Estimates, from a fitted model

Columns: ML-estimated formation enthalpy [eV/atom]; ML-estimated highest phonon frequency ω_max [cm^-1]
antimony pentafluoride (SbF5) -2.26, 750
Al2C3N6 -0.45, 2300
Dy4Re(TeO)4 -2.38, 530
RbTl3Te2 -0.52, 120
Cd3P -0.10, 220
YAgH4 -0.34, 1600
YRu2 -0.26, 270
calcium metaplumbate (CaPbO3) -1.99, 590
CsAgS2 -0.67, 370
Rb2TiF6 -3.44, 640
Au2Sb9 -0.02, 150
SmHSe -1.59, 830
Mn2.9V0.1N1.95 -0.44, 650
K2NaVO4 -2.34, 870
B3P -0.35, 1000
Ba7CdO23V6 -2.92, 910
Rb2Si4O9 -2.99, 1100
rubidium tetrachloropalladate (Rb2PdCl4) -1.65, 330
K3AlFe3F15 -2.97, 660
bromine pentoxide (Br2O5) 0.03, 890
KCu2O2 -1.07, 620
Mg2S -1.06, 300
Cs5Mg2Cd2Br6Cl7 -1.97, 320
AlBCr -0.36, 710
ErAlPt -1.17, 300
Cs2Ti6O13 -3.16, 910
tetragonal LiNi3 [I4/mmm] -0.07, 370
Sr2C3 -0.17, 1800
SiMnIr2 -0.54, 310
Ba2O3 -2.45, 710
LiScCl4 -2.29, 380
Bi6CeKSe6Te5 -0.56, 170